Machine-learning estimates for possibly hypothetical materials (not first-principles results):

amorphous Ge41Sb25Te34
functional: ML-r²SCAN+rVV10
remark: a learned potential made the glass
material density: 5.66 g cm⁻³

TlMoO2F3 [Imma]
functional: ML-r²SCAN+rVV10
valence-band hole effective mass: 2.15 m₀

a-MgNi (atomic ratio Mg:Ni = 77:23, density 2.853 g/cm³)
functional: ML-r2SCAN meta-GGA
remark: a learned potential made the glass
static dielectric constant: 16.0

Ti2Tc2Ga3 (010) [Cmcm]
functional: an ML model of the study of adsorption in HSE06+D4 (starting from r²SCAN's structures)
adsorption energy E_ads of CO calculated using HSE06 with the D4 dispersion correction: -1.39 eV

GaP0.3125Sb0.6875/Al0.3125Ga0.6875P heterojunction (substrate: GaAs(001))
functional: ML-HSE06 with spin–orbit coupling
remark: this method failed a lab check
band offset CBM(second layer) − CBM(first layer): -0.26 eV

silver(110)/single-layer palladium diselenide contact
functional: ML-r²SCAN+rVV10 with HSE06 band edges
remark: this method failed a lab check
n-SBH: 0.69 eV

FeMgSbO6 (110) [P42nm]
functional: ML-r2SCAN meta-GGA
IP: 7.24 eV

Sr3WO6 (tristrontium tungstate) [Cmc21]
functional: ML-r2SCAN meta-GGA
remark: without LO-TO splitting
maximum zone-center phonon frequency (no LO-TO splitting): 854 cm⁻¹

BaTi2NbNi2 [P4/mmm], (111) surface
functional: ML-r2SCAN meta-GGA
work function φ: 3.06 eV

PbPr3Mg2 (103) [Immm]
functional: an ML model of the study of adsorption in HSE06 (starting from r²SCAN's structures)
S adsorption energy (HSE06): -3.25 eV

SrNi5Sn2 [Immm], neutral Ni vacancy, Ni-rich
functional: ML-r2SCAN meta-GGA
E_form: 0.37 eV

melt-quenched amorphous La14.6Si9.3Hf8.6Mg4.9O62.6
functional: ML-r²SCAN with HSE06's shift
remark: a learned potential made the glass; this method failed a lab check
predicted band gap energy by the Tauc method: 5.84 eV